Estimates from a network trained on simulations for materials that may not exist (not calculations).

ML-r2SCAN+rVV10 run on orthorhombic CoFe2V2Nb4S16 (space group Pmn21, orthorhombic) finished: cohesive energy = 5.06 eV atom⁻¹
ML-r2SCAN+U+rVV10 shifted to the HSE06 gap run on Ta2O5 (space group Immm) finished: η_max of an ideal 0.5 μm thick solar cell (direct transitions only) = 0.0 %
ML-r²SCAN run on monoclinic Sr3Ca3In4Ge4Pt4Rh4 (space group C2/m, monoclinic) finished: reflectance at 633 nm = 54.3 %
ML-r²SCAN run on monoclinic Ca12SrBa3Si8 (space group Cc, monoclinic), at 300 K finished: lattice thermal conductivity = 1.12 W/m·K
ML-r2SCAN+rVV10 run on rhombohedral SnRb4Br6 (space group R-3c, rhombohedral) finished: bulk modulus of elasticity = 15 GPa
ML-r²SCAN run on tetragonal GaAlY6CN (space group I4/mmm, tetragonal) finished: interband contribution to ε_2 at 1.25 eV = 20.9
ML-r²SCAN run on hexagonal Sn3Sc2La3 (space group P63/mcm, hexagonal) finished: volume = 29.9 Å³ per atom
ML-r2SCAN+U run on rhombohedral FeBi25O39 (space group R3, rhombohedral) finished: F_vib(1000 K) = -335 meV atom⁻¹
ML-r²SCAN run on tetragonal Ga3Zn4NiY2 (space group P-4m2, tetragonal) finished: reflectance at 450 nm = 48.5 %
ML-r²SCAN run on hexagonal Mn2ZrMgGe2 (space group P63/mmc, hexagonal) finished: interband contribution to ε_2 at 1.5 eV = 22.4
ML-r²SCAN run on LaEu3Se4F4 (space group Cm) finished: bulk modulus divided by modulus of rigidity = 2.33
ML-r²SCAN run on CaSc2SiO6 (space group Cc) finished: absolute value of the hydrostatic piezoelectric modulus d_h = 4.48 pC/N